Rough figures, taken from calculations and perturbed at random

Calculations on F substituting for O paired with Mg substituting for Hf at nearest-neighbour distance in HfO2 (space group Pca21) with approximate HSE06 (remark: the host may rearrange around F_O–Mg_Hf(+2); a lower state of F_O–Mg_Hf(+2) may be missing; the host may rearrange around Mg_Hf(+1)) yield a binding energy (positive if they attract) (F_O(+1) + Mg_Hf(+1) → F_O–Mg_Hf(+2)) of 0.16 eV.